Learned estimates of DFT results for materials that may not exist (not calculations):

Compound; Theory; Interface energy [J/m²]
Ni2Si/AlAs (001) stack; ML-r2SCAN; 1.54
PdSn4/SiGe (110) stack; ML-r2SCAN; 0.65
AuSb2/SiGe (100) stack; ML-r2SCAN; 0.66
Ta2AlC/ZnO (000-1) stack; ML-r2SCAN; -3.30
Ga/CdZnTe2 (110) stack; ML-r2SCAN; 0.54
ZrNi3 on diamond(111); ML-r2SCAN; 3.23
Zr5Pb3/Si (110) stack; ML-r2SCAN; -0.18
TiN/AlSb (001) stack; ML-r2SCAN; 1.54
LaZn/β-Ga2O3 (100) stack; ML-r2SCAN; -4.07
NiSi/4H-SiC (000-1) stack; ML-r2SCAN; 1.94
Hf5Si3/Si (111) stack, with P segregation; ML-r2SCAN; 0.65
Ca5Ag3 on ZnO(000-1); ML-r2SCAN; -2.73
Lu/O-terminated diamond (110) stack; ML-r2SCAN; -5.54
Ca5Si3 on 3C-SiC(001); ML-r2SCAN; 1.57
LaPb3 on GaSb(001); ML-r2SCAN; -0.07
YB2/Si (111) stack, with As segregation; ML-r2SCAN; 0.49
PdBi2/diamond (111) stack; ML-r2SCAN; 3.99
RhSn2/ZnO (000-1) stack; ML-r2SCAN; 1.12
VPt3/InP (110) stack; ML-r2SCAN; 0.36
Eu on CdSe(10-10); ML-r2SCAN; -4.42
RhPb2/Ge (100) stack; ML-r2SCAN; 0.47
Er2Pt/4H-SiC (000-1) stack; ML-r2SCAN; 1.28
ScB12/H-terminated diamond (110) stack; ML-r2SCAN; 1.52
YPt3/ZnO (0001) stack; ML-r2SCAN; -0.53
MgRh/ZnO (000-1) stack; ML-r2SCAN; -0.31
YRh/InP (100) stack; ML-r2SCAN; -0.66
V3Pt on AlGaSb2(001); ML-r2SCAN; 0.96
HfSn/AlAs (001) stack; ML-r2SCAN; 0.55
C49-TiSi2/β-Ga2O3 (100) stack; ML-r2SCAN; -1.55
TiOs/CdS (0001) stack; ML-r2SCAN; 0.51
CoAl/Si (111) stack, with B segregation; ML-r2SCAN; 0.82
Rh/N-terminated diamond (100) stack; ML-r2SCAN; 4.14